Estimates for ideal, clean interfaces

compound, theory, work of separation [J m-2]
P6/mmm ThNi2 (0001) deposited on Fm-3m LaMg3 (111), estimated r2SCAN+rVV10, 3.3